At the ML-HSE level, CdP8N14 (space group Cmce) shows a high-frequency dielectric constant of 4.2.
At the ML-DD-RSH-CAM level, a niobium antisite on the yttrium site in YNbO4 (yttrium niobate) (space group C2/c) (remark: further charges may be stable) shows a (0/+) level relative to the valence band maximum of 4.7 eV.